We used a machine-learned model to estimate what the named method would give for every value below; these are not calculations or measurements. Some random noise has been added.

In the surrogate DFT-HSE06 description of C on Ge's site next to interstitial vanadium in diamond-cubic Ge (Fd-3m), the binding energy Eb (neutral pair from neutral constituents, energy cost of separating the pair) is 1.1 eV.
With exchange and correlation described by surrogate DFT-HSE06, the association energy (neutral pair from neutral constituents, positive if bound) for a nearest-neighbor Cl_i–S_O pair in rutile GeO2 is about 0.8 eV.
The surrogate DFT-HSE06 association energy (neutral defects, > 0 is attractive) for a Nᵢ-Al_Si pair in zinc-blende Si₀.₅Ge₀.₅ (F4̄3m, modeled as an ordered alloy) is 1.0 eV.
If you need the interface segregation energy (referenced to the dopant inside the semiconductor, negative if the best interface site attracts it) for one zirconium atom in an interstitial position at the ytterbium/germanium(111) interface (remark: an idealized interface), surrogate DFT-r2SCAN gives -1.31 eV.
With exchange and correlation described by surrogate DFT-r2SCAN, the best-site segregation energy for the arsenic-on-Ge substitution at the interface of Al0.8Y0.2O1.5 on germanium(100) (remark: an idealized interface; a learned potential made the glass) is -0.4 eV.
The short answer is that the surrogate DFT-HSE06 binding energy of the added interstitial for niobium at an interstitial site added to the SV complex in diamond-cubic Ge (Fd-3m) (remark: all defects neutral) is 2.7 eV.
Applied to an interstitial boron atom at the interface that silicon(100) forms with Y5Ge3 (remark: an idealized interface), surrogate DFT-r2SCAN gives the minimum segregation energy (interface minus semiconductor interior, at the most favourable site) as -3.43 eV.
With the surrogate DFT-HSE06 functional, the association energy (neutral defects, positive means attraction) for a Pt interstitial complexed with a Pd-for-Al substitution in alpha-Al$_2$O$_3$ (R$\bar{3}$c) works out to 2.30 eV.
The value we adopt for the surrogate DFT-HSE06 binding energy Eb for neutral pair from neutral constituents (isolated defects minus complex) of B on Si's site next to interstitial Fe in zinc-blende SiGe (F-43m, an ordered alloy) is about 1.1 eV.
This section concerns the Sc_Ge-Sc_Si associate in zinc-blende Si₀.₅Ge₀.₅ (ordered alloy), whose binding energy (positive = bound) for neutral defects in surrogate DFT-HSE06 is 1.74 eV.
We consider a vacancy of Si next to Na on Si's site in zinc-blende SiGe (F-43m, an ordered alloy), for which the surrogate DFT-HSE06 binding energy (positive if they attract) (between neutral defects) is about 3.0 eV.
Checked the surrogate DFT-HSE06 binding energy E$_b$ (neutral defects, positive = bound) for F on S's site next to interstitial Fe in 2H-MoS2 (P63/mmc) and got about 0.4 eV.
